{"compound": "monoclinic LiMgSrCl₆", "space_group": "C2/c", "method": "ML-r2SCAN+U", "effective mass (holes) [m0]": 8}
{"compound": "monoclinic LaMoO₄F", "space_group": "C2/m", "method": "ML-DFT-r2SCAN", "effective mass (holes) [m0]": 6}
{"compound": "triclinic Si₁₃H₁₆N₂Te₄", "space_group": "P1̄", "method": "ML-r2SCAN+rVV10", "effective mass (holes) [m0]": 1.8}
{"compound": "orthorhombic InGeAs", "space_group": "Imm2", "method": "ML-DFT-r2SCAN", "effective mass (holes) [m0]": 0.31}